bilayer CsCd5I11 by ML-r²SCAN+rVV10 (remark: this method failed a lab check) => interfacial work of separation 0.23 J m-2
Nb3In on top of β-Ga2O3 (001) by ML-r²SCAN with HSE06 band edges (remark: this method failed a lab check) => ΦBn 0.2 eV
HfSe2 (0001)/NaF (100) heterointerface by ML-r²SCAN+rVV10 with HSE06 band edges => VBM of HfSe2 relative to NaF 2.7 eV
Ga2SiSe (space group #122), Ni at the Ga position, under the most favorable growth conditions for the defect by ML-r²SCAN with HSE06 band edges (remark: further charges may be stable) => defect formation enthalpy with the Fermi energy at midgap 2.4 eV
Ca2ZrTiSi2O10 (space group P-1), La on Ca's site by ML-r²SCAN with HSE06 band edges (remark: further charges may be stable) => ε(+1/0) − Ev 3.9 eV
Bi2O2(SO4) (space group #68) by ML-r²SCAN => modulus of rigidity (G) 43 GPa
CrSbSe2 (space group #166) by ML-r²SCAN (remark: without LO-TO splitting) => maximum zone-center phonon frequency (no LO-TO splitting) 266 cm^-1
C5H11CoNO7S (space group #4) by ML-HSE => estimated energy gap 4.6 eV
Al0.375Ga0.625Sb/In0.3125Al0.375Ga0.3125As0.6875Sb0.3125 on InAs(001) by ML-HSE06+SOC (remark: this method failed a lab check) => CBM of In0.3125Al0.375Ga0.3125As0.6875Sb0.3125 relative to Al0.375Ga0.625Sb -0.6 eV
a-Dy0.8Al0.2O1.09N0.27 gate dielectric on GaN by ML-r²SCAN with hybrid band edges (remark: a learned potential made the glass; this method failed a lab check; 4f levels left out) => CBM of Dy0.8Al0.2O1.09N0.27 relative to GaN 1.3 eV
a-(Te0.6Hf0.32Ti0.08)O2 by ML-r²SCAN+rVV10 (remark: a learned potential made the glass) => volumetric mass density 6.3 g cm⁻³
crystalline W3Pb on amorphous Al2O3 with 2 O/nm² between them by ML-r²SCAN (remark: a learned potential made the glass; this method failed a lab check) => eWF 4.4 eV
Ca3VN3 (space group #63), O at the N position by ML-r²SCAN with HSE06 band edges (remark: further charges may be stable) => ε(+1/0) − Ev 1.3 eV
K2Pd(SO4)2·6H2O (space group P21/c) by ML-r²SCAN => hole eff. mass 20 m_0
NiAsSr (space group #31) by ML-r²SCAN => estimated energy gap 0.0 eV
Ba2Dy7Ge2BiSe7O7 (space group #31), (100) slab by ML-r²SCAN+rVV10 (remark: 4f levels left out) => ionization energy 3.8 eV